Surrogate-model predictions

Formula; Case; Functional; Remark; Result
cubic diamond (C); substitutional Si atom neighboring a C interstitial; ML-estimated HSE06; shallow levels aren't counted; (1-/2-) thermodynamic transition level above the valence band edge 4.59 eV
antiferrodistortive SrTiO3; Si-for-Sr substitution neighboring an interstitial Li atom; surrogate HSE06; shallow levels aren't counted; (3+/1+) thermodynamic transition level above the valence band edge 3.01 eV